Approximate values from a learned model:

We ran an ML model of a dielectric-dependent hybrid + spin-orbit coupling on PbHfO3/BaTiO3 on CaTiO3(001) (remark: this method failed a lab check) and found that its VBO (PbHfO3 − BaTiO3) is 0.71 eV.

When MgCd2BaTe4 (space group I-4) is calculated with ML-r2SCAN and r2SCAN+rVV10, the static εr is 11.5.

We ran ML-r2SCAN+U on a (0001)-oriented surface of magnesium hexafluorosilicate (space group R-3) (from the bulk band edges) and found that its ionization potential is 11.11 eV.

We ran ML-HSE06 hybrid DFT on U on Sr's site in SrMg2N2 (space group P-3m1) (remark: further charges may be stable) and found that its charge-state transition level (0/+1) referenced to the VBM is 2.72 eV.

When GaTi4C2P (space group P-6m2) is calculated with ML-r2SCAN meta-GGA, the formation enthalpy is -1.00 eV per atom.

We ran ML-r2SCAN meta-GGA on a (11-1)-oriented surface of M-terbium tantalate (from the bulk band edges) (remark: 4f levels left out) and found that its ionization potential is 5.77 eV.

When the VSe2–GaS monolayer interface is calculated with ML-r2SCAN+rVV10, the unrelaxed interfacial cleavage energy is 0.26 J m-2.

We ran ML-r2SCAN meta-GGA on a (110)-oriented surface of barium aluminum tantalate (space group Fm-3m) (from the bulk band edges) and found that its ionization potential is 6.56 eV.